Throughout this document, values are a machine-learned model's estimates of what the named functional would produce, not calculations or measurements. Some random noise has been added.

For Pd at an interstitial site located at the Si(001)/Ti3Sb boundary (remark: an idealized interface), the dopant segregation energy (positive if the dopant prefers the semiconductor interior to every interface site) expected from ML-r2SCAN is -1.8 eV.
Note that the ML-r2SCAN work of separation (relaxed, with the impurity staying on whichever surface gives the lower energy) for Sb(0001) bonded to orthorhombic perovskite-type LaGaO3(120) with 6.1 atoms of Cl per square nanometre in between (remark: not checked against measurements) is 0.6 J/m2.
Next is the vacancy-centred AlBi2V cluster in Si (Fd-3m), where ML-HSE06 puts the vacancy-dopant cluster binding energy (amount by which the neutral cluster lies below all its isolated neutral parts) at about 4.8 eV.
The ML-r2SCAN result for the impurity-modified work of separation of the TiN(001)-on-VB(101) (CrB structure) interface carrying Cl at an areal density of 11.8 nm^-2 (remark: not checked against measurements) is 0.9 J/m2.
Estimated binding energy (energy released when two neutral defects form a neutral pair) for one Re atom in place of a host Si atom and a substitutional Cd atom in adjacent positions in the Si lattice (ML-HSE06): 0.48 eV.
Modelling a layer of Cr(110) on a substrate of NaF(001) (rock salt structure) with 0.20 ML of H sandwiched between them (remark: this method failed a lab check: a work of adhesion's change between two substrates) with ML-r2SCAN+rVV10, one finds that the work of separation (relaxed, with the impurity staying on whichever surface gives the lower energy) is 0.5 J/m².
In ML-r2SCAN+rVV10, the relaxed film-substrate work of separation associated with Au(111) bonded to HfO2(-111) (baddeleyite structure) with H impurities at 3.4e14 cm⁻² in between (remark: this method failed a lab check: a work of adhesion's change between two substrates) is 0.77 J/m2.
The value we adopt for the ML-r2SCAN+rVV10 work of separation after relaxation of the Al(111)/tetragonal zirconia-type HfO2(001) junction incorporating F at a dose of 5.5e14 cm^-2 (remark: this method failed a lab check: a work of adhesion's change between two substrates) is about 1.7 J/m².
